Estimated by a model fitted to DFT

We ran surrogate hybrid DFT (HSE06) on a Ga–Li defect pair (Ga_N–Li_i) in wurtzite GaN and found that its binding energy (> 0 is attractive) for Fermi energy at the conduction band edge is 1.4 eV.

We ran ML-estimated hybrid DFT (HSE06) on a P–O defect pair (P_Ga–O_i) in zinc-blende GaAs and found that its binding energy (> 0 is attractive) for (P_Ga-O_i)^{0} from P_Ga^{0} + O_i^{0} is 0.52 eV.

When a C–Y defect pair (C_Ti–Y_Ti) in anatase (TiO2) is calculated with surrogate hybrid DFT (HSE06), the binding energy (> 0 is attractive) for neutral defects is 0.85 eV.

We ran ML-predicted hybrid DFT (HSE06) on a F–Li defect pair (F_P–Li_i) in zinc-blende InP in F-43m and found that its binding energy (> 0 is attractive) for (F_P-Li_i)^{0} from F_P^{0} + Li_i^{+} + e⁻ is 0.52 eV.

We ran estimated hybrid DFT (HSE06) on an In–Nb defect pair (In_Si–Nb_Si) in β-Si3N4 and found that its binding energy (> 0 is attractive) for Fermi energy at the conduction band edge is -0.59 eV.

We ran ML-estimated hybrid DFT (HSE06) on a Fe–Ga defect pair (Fe_Ge–Ga_Ge) in rutile GeO2 and found that its binding energy (> 0 is attractive) for (Fe_Ge-Ga_Ge)^{-} from Fe_Ge^{0} + Ga_Ge^{-} is 0.13 eV.

When a Bi–vacancy defect pair (Bi_C–v_C) in 4H-SiC in P63mc is calculated with estimated hybrid DFT (HSE06), the binding energy (> 0 is attractive) for neutral defects is 3.01 eV.

We ran ML-predicted hybrid DFT (HSE06) on C on S's site next to Ga on Mo's site in 2H-MoS2 in P63/mmc and found that its binding energy (> 0 is attractive) for (C_S-Ga_Mo)^{-} from C_S^{0} + Ga_Mo^{-} is 0.58 eV.

When a Lu–Sr defect pair (Lu_Zn–Sr_Zn) in monoclinic InGaZnO4 in P2/m (ordered alloy) is calculated with ML-hybrid DFT (HSE06), the binding energy (> 0 is attractive) for Fermi energy at mid-gap is 0.08 eV.

When a Si–Na defect pair (Si_Sn–Na_i) in cassiterite (SnO2) is calculated with ML-hybrid DFT (HSE06), the binding energy (> 0 is attractive) for (Si_Sn-Na_i)^{+} from Si_Sn^{0} + Na_i^{+} is 0.35 eV.

When a Mo–Sr defect pair (Mo_In–Sr_In) in bixbyite In2O3 in Ia-3 is calculated with ML-predicted hybrid DFT (HSE06), the binding energy (> 0 is attractive) for (Mo_In-Sr_In)^{+} from Mo_In^{2+} + Sr_In^{-} is 0.95 eV.

We ran ML-predicted hybrid DFT (HSE06) on a Mo–S defect pair (Mo_Ga–S_O) in beta-Ga2O3 in C2/m and found that its binding energy (> 0 is attractive) for (Mo_Ga-S_O)^{6+} from Mo_Ga^{2+} + S_O^{4+} is -1.97 eV.